Task: estimate the ML-DFT-r2SCAN result for BaMg2Fe9 (#15).
Answer: volume magnetization μ_0M 1.495 T